Estimated by a model fitted to DFT

Formula  Functional  Remark  Result
L12 CuAu₃(110)/orthorhombic LaScO₃(001) interface  surrogate r2SCAN+rVV10  this method failed a lab check: work of separation  interface separation energy 1.56 J m⁻²
fcc Cu(100)/fcc Au(110) interface  surrogate r2SCAN+rVV10  -  interface separation energy 2.82 J m⁻²
P-3m1 SrMg2Sb2(0001) on I-42m Cu2CdGeSe4(001)  surrogate r2SCAN+rVV10  -  interface separation energy 0.71 J m⁻²
cubic TbHg(111)/cubic Ir(100) interface  surrogate r2SCAN+rVV10  -  interface separation energy 4.45 J m⁻²
cubic FeCo(110)/cubic InAs(110) interface  surrogate r2SCAN+rVV10  this method failed a lab check: work of separation  interface separation energy 2.1 J m⁻²
cubic YPt₃(110)/orthorhombic CaZrO₃(010) interface  surrogate r2SCAN+rVV10  this method failed a lab check: work of separation  interface separation energy 1.78 J m⁻²
rock-salt NdN(100)/scheelite CaWO₄(001) interface  surrogate r2SCAN+rVV10  -  interface separation energy 1.13 J m⁻²
P-4m2 HgCdTe2(001) [zincblende (100)] on Imm2 SrSi6N8(100)  surrogate r2SCAN+rVV10  -  interface separation energy 0.71 J m⁻²
rock-salt InTe(110)/rhombohedral PrAlO₃(11-20) interface  surrogate r2SCAN+rVV10  this method failed a lab check: work of separation  interface separation energy 0.82 J m⁻²
hexagonal Ta₅N₆(0001)/hexagonal MoTe₂(0001) interface  surrogate r2SCAN+rVV10  this method failed a lab check: work of separation  interface separation energy 1.29 J m⁻²
tetragonal NbAs(103)/orthorhombic HfSi(001) interface  surrogate r2SCAN+rVV10  -  interface separation energy 2.18 J m⁻²
Ir(001) deposited on Ti₂N(110)  surrogate r2SCAN+rVV10  this method has passed no lab check, and failed one on pairs that react  work of interfacial separation per unit area 5.18 J m⁻²